Compound  Symmetry  System  Functional  Remark  Charge-state transition level (0/1-) referenced to the VBM [eV]
BP  #186  Be-on-B substitution  ML-r²SCAN with HSE06 band edges  further charges may be stable  0.1
Mg2TeSe  P-4m2  Al on Mg's site  ML-DFT-HSE06  further charges may be stable  2.9